ClHgMnS | ML-estimated energy gap | 1.94 eV
The ML-estimated lattice constant a of Cs₃AlO₃ (cesium aluminum oxide) (space group No. 198) is usually quoted as 1.05 nm.
LiCuC₂ (lithium copper carbide) has an ML-estimated highest phonon frequency of approximately 2000 cm⁻¹.
Thanks — so Co₃S₂ (cobalt sulfide) has an ML-estimated indentation hardness of 5.2 gigapascals, right?
A: As1.58Cd3P0.42 has an ML-estimated band gap of 0.08 eV.
The ML-estimated θ_D of BeMo₆Sb₁₄ is 310 kelvin.
MgAg(SO4)2 — ML-estimated highest optical mode frequency: 1144 cm⁻¹
A: RbLaSnSe4 [P212121] has an ML-estimated fundamental gap of 2.8 electronvolts.